# Surrogate-model predictions for possibly hypothetical materials (not first-principles results)

Cd14GeSe16 (Cm, no. 8) by ML-r2SCAN meta-GGA -> formation energy -0.69 eV atom⁻¹
Sc4Pt3Ge (R32, no. 155) by ML-r2SCAN meta-GGA -> formation energy -1.16 eV atom⁻¹
CuScSe2 (R-3m, no. 166) by ML-HSE06 hybrid DFT -> formation energy -1.28 eV atom⁻¹
Pd12CuAg3 (P4/mmm, no. 123) by ML-r2SCAN meta-GGA -> formation energy -0.03 eV atom⁻¹
MnNi3Pt12 (P4/mmm, no. 123) by ML-r2SCAN meta-GGA -> formation energy -0.19 eV atom⁻¹
Cu35Ag3Pt27 (P42, no. 77) by ML-r2SCAN meta-GGA -> formation energy -0.13 eV atom⁻¹
C4H16Cl6N2Pb (Pnnm) by ML-r2SCAN+rVV10 -> formation energy -0.57 eV atom⁻¹
NaSrNbReO6 (P63mc, no. 186) by ML-HSE06 hybrid DFT -> formation energy -2.34 eV atom⁻¹
Sr2Y2Ag3Pd (P4/mmm) by ML-r2SCAN meta-GGA -> formation energy -0.35 eV atom⁻¹
ZnPd5Au6 (Immm, no. 71) by ML-r2SCAN meta-GGA -> formation energy -0.18 eV atom⁻¹
AgI3 (Pna21, no. 33) by ML-r2SCAN+rVV10 -> formation energy -0.11 eV atom⁻¹
AgGdO(AsO4) (C2/c, no. 15) by ML-r2SCAN meta-GGA -> formation energy -1.86 eV atom⁻¹